# Surrogate-model predictions for known or invented materials (not simulated directly)

* interface of In<sub>0.1875</sub>Al<sub>0.1875</sub>Ga<sub>0.625</sub>N with AlN on a (0001) GaN substrate: ML-HSE06 + SOC (remark: this method failed a lab check) valence-band edge of the first layer above that of the second layer 0.6 eV
* interface of Hg<sub>0.5</sub>Mg<sub>0.5</sub>Se with CdSe on a (001) ZnTe substrate: ML-HSE06 + SOC (remark: this method failed a lab check) valence-band edge of the first layer above that of the second layer 0.0 eV
* Zn0.5Cd0.5Se/GaP0.125Sb0.875 on InAs(110): ML-HSE06 + SOC (remark: this method failed a lab check) valence-band edge of the first layer above that of the second layer -1.4 eV
* interface of In<sub>0.3125</sub>Ga<sub>0.6875</sub>As<sub>0.375</sub>Sb<sub>0.625</sub> with InAs<sub>0.8125</sub>P<sub>0.1875</sub> on a (001) GaSb substrate: ML-HSE06 + SOC (remark: this method failed a lab check) valence-band edge of the first layer above that of the second layer 0.5 eV
* interface of ZnSe with In<sub>0.25</sub>Al<sub>0.75</sub>As<sub>0.5</sub>P<sub>0.5</sub> on a (001) GaAs substrate: ML-HSE06 + SOC (remark: this method failed a lab check) valence-band edge of the first layer above that of the second layer -0.4 eV
* interface of In<sub>0.375</sub>Ga<sub>0.625</sub>As with Hg<sub>0.4375</sub>Zn<sub>0.5625</sub>S<sub>0.875</sub>Se<sub>0.0625</sub>Te<sub>0.0625</sub> on a (001) In<sub>0.75</sub>Al<sub>0.25</sub>As<sub>0.1875</sub>P<sub>0.8125</sub> substrate: ML-HSE06 + SOC (remark: this method failed a lab check) valence-band edge of the first layer above that of the second layer 0.7 eV
* interface of AlAs<sub>0.8125</sub>Sb<sub>0.1875</sub> with In<sub>0.0625</sub>Al<sub>0.9375</sub>As<sub>0.1875</sub>P<sub>0.8125</sub> on a (001) GaAs substrate: ML-HSE06 + SOC (remark: this method failed a lab check) valence-band edge of the first layer above that of the second layer 0.7 eV
* interface of AlSb with InP<sub>0.5</sub>Sb<sub>0.5</sub> on a (110) In<sub>0.75</sub>Al<sub>0.25</sub>As substrate: ML-HSE06 + SOC (remark: this method failed a lab check) valence-band edge of the first layer above that of the second layer -0.1 eV
* interface of Al<sub>0.375</sub>Ga<sub>0.625</sub>As<sub>0.5</sub>Sb<sub>0.5</sub> with GaP<sub>0.375</sub>Sb<sub>0.625</sub> on a (110) GaSb substrate: ML-HSE06 + SOC (remark: this method failed a lab check) valence-band edge of the first layer above that of the second layer -0.2 eV
* GaAs/Ge0.90625Sn0.09375 on Si0.5Ge0.5(001): ML-HSE06 + SOC (remark: this method failed a lab check) valence-band edge of the first layer above that of the second layer -0.8 eV
* interface of Si<sub>0.5</sub>Ge<sub>0.5</sub> with Si<sub>0.3125</sub>Ge<sub>0.6875</sub> on a (001) Si<sub>0.71875</sub>Ge<sub>0.1875</sub>Sn<sub>0.09375</sub> substrate: ML-HSE06 + SOC (remark: this method failed a lab check) valence-band edge of the first layer above that of the second layer -0.1 eV
* Al0.9375Ga0.0625Sb/MgTe on AlSb(001): ML-HSE06 + SOC (remark: this method failed a lab check) valence-band edge of the first layer above that of the second layer 1.2 eV
* interface of InAs<sub>0.5</sub>Sb<sub>0.5</sub> with In<sub>0.125</sub>Ga<sub>0.875</sub>Sb on a (001) InAs substrate: ML-HSE06 + SOC (remark: this method failed a lab check) valence-band edge of the first layer above that of the second layer -0.2 eV
* interface of AlAs<sub>0.4375</sub>Sb<sub>0.5625</sub> with Al<sub>0.625</sub>In<sub>0.375</sub>As<sub>0.6875</sub>P<sub>0.3125</sub> on a (001) InP substrate: ML-HSE06 + SOC (remark: this method failed a lab check) valence-band edge of the first layer above that of the second layer 0.4 eV
* interface of AlAs<sub>0.1875</sub>P<sub>0.8125</sub> with AlP on a (001) GaAs substrate: ML-HSE06 + SOC (remark: this method failed a lab check) valence-band edge of the first layer above that of the second layer 0.1 eV
* interface of AlAs<sub>0.4375</sub>Sb<sub>0.5625</sub> with In<sub>0.25</sub>Al<sub>0.75</sub>As<sub>0.1875</sub>Sb<sub>0.8125</sub> on a (110) InAs substrate: ML-HSE06 + SOC (remark: this method failed a lab check) valence-band edge of the first layer above that of the second layer -0.3 eV